# Surrogate-model predictions for real and hypothetical materials (not first-principles results)

With an ML model of the study of adsorption in HSE06+D4 (starting from r²SCAN's structures), we obtain for the (10-17) surface of Nb3S4 in R-3 an adsorption energy ΔE_S calculated with HSE06+D4 of -1.27 eV.

With ML-r2SCAN meta-GGA, we obtain for TiTaMoGa in P4mm an estimated band gap of 0.00 eV.

With ML-r2SCAN meta-GGA, we obtain for tetragonal Ti4GaB in P4/nbm an incompressibility of 137 GPa.

With ML-r²SCAN+rVV10, we obtain for a (0 2 1) slab of orthorhombic TlPO2F2 (thallium difluorophosphate) in Cmcm an ionisation energy of 7.06 eV.